| crystal | symmetry | theory | stiffness matrix element C33 [GPa] |
|---|---|---|---|
| CdGa2O4 | I-4 | ML-r2SCAN+rVV10 | 110 |
| triclinic La₂YCu₉ | P1 | ML-r2SCAN meta-GGA | 126 |
| monoclinic NaTiP₂O₇ | P2₁/c | ML-r2SCAN+U | 124 |
| hexagonal Hf₆IrAs₂ | P6̄2m | ML-r2SCAN meta-GGA | 223 |
| orthorhombic Ba₄Mn₃In₃Ir₂ | Cmcm | ML-r2SCAN meta-GGA | 62 |
| rhombohedral SrLa₂Zn₂In₂ | R3̄m | ML-r2SCAN meta-GGA | 60 |
| Zr18In2Ga6W3Au4 | P21/m | ML-r2SCAN meta-GGA | 202 |
| LaNi2PtB | R3m | ML-r2SCAN meta-GGA | 219 |
| LiUSnS4 | Imma | ML-r2SCAN meta-GGA | 70 |
| BaSrAg2SbAs | P-6m2 | ML-r2SCAN+rVV10 | 67 |
| W3MoSe8 | P-6m2 | ML-r2SCAN+rVV10 | 42 |
| orthorhombic La₈Mn₆InRh₃ | Fmmm | ML-r2SCAN meta-GGA | 84 |